Estimates from a network trained on simulations for real and hypothetical materials.

Within ML-r²SCAN, Al₂TeO₆ [P2₁/c] (remark: without LO-TO splitting) is found to have a top zone-centre optical mode of 842 cm⁻¹.
Within ML-r²SCAN, BaMg2(SbO4)2 [R-3] (remark: without LO-TO splitting) is found to have a top zone-centre optical mode of 747 cm⁻¹.
Within ML-r²SCAN, Ti₂PtO₆ [P-31m] (remark: without LO-TO splitting) is found to have a top zone-centre optical mode of 731 cm⁻¹.
YScAl13Ga13N28 [P-1] was studied in ML-r²SCAN (remark: without LO-TO splitting), where its top zone-centre optical mode equals 784 cm⁻¹.
CaB₂S₄ [Pbcn] was studied in ML-HSE06 (remark: without LO-TO splitting), where its top zone-centre optical mode equals 1012 cm⁻¹.
Within ML-r²SCAN, HgNa₂GeS₄ [Pc] (remark: without LO-TO splitting) is found to have a top zone-centre optical mode of 393 cm⁻¹.
Within ML-r²SCAN, Sn₂SrBa₂O₇ [I4/mmm] (remark: without LO-TO splitting) is found to have a top zone-centre optical mode of 701 cm⁻¹.
Ca8Fe28Sb7C21N [Pm-3m] was studied in ML-r²SCAN (remark: without LO-TO splitting), where its top zone-centre optical mode equals 967 cm⁻¹.
Within ML-HSE06, RaC₂O₅ [Pna2₁] (remark: without LO-TO splitting) is found to have a top zone-centre optical mode of 1742 cm⁻¹.
Within ML-r²SCAN, TcBa₂O₄ [I4/mmm] (remark: without LO-TO splitting) is found to have a top zone-centre optical mode of 583 cm⁻¹.
CoTaNb2O5 [Amm2] was studied in ML-r2SCAN+U (remark: without LO-TO splitting), where its top zone-centre optical mode equals 714 cm⁻¹.
ordered Ge₀.₀₆₂₅Si₀.₉₃₇₅ [P1] was studied in ML-r²SCAN (remark: without LO-TO splitting), where its top zone-centre optical mode equals 514 cm⁻¹.
AgNaF₃ [P2₁/c] was studied in ML-r²SCAN (remark: without LO-TO splitting), where its top zone-centre optical mode equals 458 cm⁻¹.
Within ML-r2SCAN+rVV10, CdBa₂As₂ [Cmc2₁] (remark: without LO-TO splitting) is found to have a top zone-centre optical mode of 174 cm⁻¹.
AlTe [R3m] was studied in ML-r2SCAN+rVV10 (remark: without LO-TO splitting), where its top zone-centre optical mode equals 430 cm⁻¹.
Cu₆CoFe₂ [I4/m] was studied in ML-r²SCAN (remark: without LO-TO splitting), where its top zone-centre optical mode equals 277 cm⁻¹.
Na3Ta3OS2F12 [Cmcm] was studied in ML-r2SCANh (remark: without LO-TO splitting), where its top zone-centre optical mode equals 945 cm⁻¹.
Within ML-r²SCAN, Mg₂S₂O₄ [C2/m] (remark: without LO-TO splitting) is found to have a top zone-centre optical mode of 953 cm⁻¹.
SnBeGeSb₃ [Cmcm] was studied in ML-r2SCAN+rVV10 (remark: without LO-TO splitting), where its top zone-centre optical mode equals 460 cm⁻¹.
Within ML-r2SCAN+rVV10, Be₄ZnTe₅ [I-4m2] (remark: without LO-TO splitting) is found to have a top zone-centre optical mode of 533 cm⁻¹.
Within ML-r²SCAN, NaCo₂Se₂O₁₀H₂ [C2/m] (remark: without LO-TO splitting) is found to have a top zone-centre optical mode of 3706 cm⁻¹.
Within ML-r2SCAN+rVV10, ZrY₅Sb₆ [C2/m] (remark: without LO-TO splitting) is found to have a top zone-centre optical mode of 196 cm⁻¹.
Within ML-r²SCAN, LaNa₃Br₆ [P2₁/c] (remark: without LO-TO splitting) is found to have a top zone-centre optical mode of 197 cm⁻¹.
MoTi₄ZrO₁₃ [C2/m] was studied in ML-r2SCAN+rVV10 (remark: without LO-TO splitting), where its top zone-centre optical mode equals 876 cm⁻¹.
Rb5MgGe4PCO14 [R3] was studied in ML-r²SCAN (remark: without LO-TO splitting), where its top zone-centre optical mode equals 1243 cm⁻¹.
KH₄PO₈S [P2₁] was studied in ML-r2SCAN+rVV10 (remark: without LO-TO splitting), where its top zone-centre optical mode equals 3191 cm⁻¹.
BaClF₃ [P-6m2] was studied in ML-PBE0 (remark: without LO-TO splitting), where its top zone-centre optical mode equals 515 cm⁻¹.
Within ML-r2SCAN+rVV10, ordered Si₀.₇₅Ge₀.₂₅Te [R3m] (remark: without LO-TO splitting) is found to have a top zone-centre optical mode of 257 cm⁻¹.
Within ML-r²SCAN, C₁₆H₃₈N₄O₄ [P-1] (remark: without LO-TO splitting) is found to have a top zone-centre optical mode of 3293 cm⁻¹.
In₅MnO₈ [F-43m] was studied in ML-r²SCAN (remark: without LO-TO splitting), where its top zone-centre optical mode equals 587 cm⁻¹.
Within ML-r²SCAN, LaDyO₃ [P-1] (remark: without LO-TO splitting) is found to have a top zone-centre optical mode of 590 cm⁻¹.
Within ML-r²SCAN, MgW [Pmma] (remark: without LO-TO splitting) is found to have a top zone-centre optical mode of 310 cm⁻¹.